C20H12ClO2PS [P-1, no. 2] was studied in ML-r2SCAN+rVV10 (remark: without LO-TO splitting), where its highest optical phonon frequency at Γ equals 3054 cm-1. Within ML-HSE06 hybrid DFT, Ta7SbN8O8 [P21/c] is found to have an estimated band-gap energy of 2.7 eV.